* Y5Co2Te (I4/mcm, No. 140), paired Co-on-Y and Y-on-Co antisites, charge: 0: ML-r2SCAN+rVV10 defect formation energy E_form of a closely spaced antisite pair 2.76 eV
* InAsP (93.75% P)/Hg0.375Zn0.625S0.5Te0.5 heterojunction on a (001) InP substrate: ML-HSE06 + spin-orbit coupling (remark: this method failed a lab check) conduction-band edge of Hg0.375Zn0.625S0.5Te0.5 above that of InAs0.0625P0.9375 -0.04 eV
* C13H12N2O2 (Cc, No. 9), C-site B: ML-hybrid DFT (HSE06) (remark: further charges may be stable) transition level ε(0/-) measured from the VBM 1.94 eV
* LuTi30C31 (R-3, No. 148): ML-DFT (r2SCAN) estimated Eg 0.00 eV
* a-SiO2/(Gd,Li)Ox/a-HfO2 (Gd:Li = 75:25 in the interlayer): ML-DFT (r2SCAN) (remark: a learned potential made the glass; this method failed a lab check; the HfO2 is largely crystalline) shift in threshold voltage -0.616 V
* Nb3Ge/α-Ga2O3(0001) interface: ML-r2SCAN with HSE06 band edges (remark: this method failed a lab check) Schottky barrier Φn 0.53 eV
* Y2S3 (yttrium(III) sulfide) (Ia-3, No. 206), S-site Cl: ML-hybrid DFT (HSE06) (remark: further charges may be stable) transition level ε(+/0) measured from the VBM 3.12 eV
* KTl3Si2Te5Se (P-1, No. 2): ML-r2SCAN+rVV10 hole effective mass mp* 0.77 m₀
* GaAs0.6875Sb0.3125/Al0.875Ga0.125Sb on AlAs0.0625Sb0.9375(001): ML-HSE06 + spin-orbit coupling (remark: this method failed a lab check) conduction-band edge of Al0.875Ga0.125Sb above that of GaAs0.6875Sb0.3125 1.13 eV
* PdSn/ZnTe(110) interface: ML-r2SCAN with HSE06 band edges (remark: this method failed a lab check) Schottky barrier Φn 1.22 eV
* amorphous Nb0.76Mg0.24O1.11N0.68: ML-r2SCAN with HSE06's shift (remark: a learned potential made the glass; this method failed a lab check) estimated Tauc gap 3.16 eV
* KNa2GdI6 (R3, No. 146): ML-r2SCAN+rVV10 estimated Eg 2.65 eV
* BiCoO3 (bismuth cobaltite) (R3c, No. 161): ML-r2SCAN+U (remark: without LO-TO splitting) maximum zone-center phonon frequency (no LO-TO splitting) 657 cm^-1
* IrZr on amorphous HfSiO4 with 7 O/nm² between them: ML-DFT (r2SCAN) (remark: a learned potential made the glass; this method failed a lab check) effective work function 4.27 eV
* La3CoSb (Pnma, No. 62): ML-DFT (r2SCAN) Drude plasma frequency 1.74 eV
* amorphous Se53Te28Ge14Si5: an ML model of a learned potential mass density (ρ) 4.39 g/cm³
* Ba3W4As4 (Immm, No. 71), (121) facet: ML-DFT (r2SCAN) workfunction 3.02 eV
* P6_3/mmc MoSe2(0001)/P4/nmm SrHCl(001) heterostructure: ML-r2SCAN+rVV10 with HSE06 band edges valence-band edge of MoSe2 above that of SrHCl 1.58 eV
* CoGa3/F-terminated diamond(111) interface: ML-DFT (r2SCAN) interfacial energy per unit area (γ_int) -4.62 J m⁻²
* Sn4As3/AlAs(110) interface: ML-DFT (r2SCAN) interfacial energy per unit area (γ_int) 0.73 J m⁻²
* Zn4SeS3 (R3m): an ML model of a calculation of effective masses (r2SCAN on HSE06's structure, without spin-orbit coupling) average effective mass of holes 0.77 m₀
* Al2SiTe (I-42d, No. 122), Al-site Nb: an ML model of the study of a defect (r2SCAN, against HSE06's band edges) (remark: further charges may be stable) mid-gap defect formation energy in the most favourable chemical-potential limit 3.42 eV
* amorphous HfO2-Lu2O3 (molar ratio 81.7:18.3): ML-r2SCAN+rVV10 (remark: a learned potential made the glass) formation energy -3.76 eV per atom
* CsRb7Au2O (Pm, No. 6), (001) facet: ML-DFT (r2SCAN) surface energy γ 0.08 J m⁻²